These calculated values have been blurred a little, so none is exact

crystal, case, functional, migration enthalpy (in all three dimensions) [eV]
hcp Ru, Si_Ru + V_Ru complex, approximate r2SCAN, 1.27